the Ge(001)–VGe<sub>2</sub> interface was studied in ML-r2SCAN with HSE06 band edges (remark: this method failed a lab check), where its hole barrier equals 0.0 eV.